Within ML-r2SCAN+U+rVV10, rhombohedral Na2PbMnCl6 (space group R3, No. 146) is found to have a largest magnetic moment from the spin density integrated over an atomic sphere of 4.47 μ_B.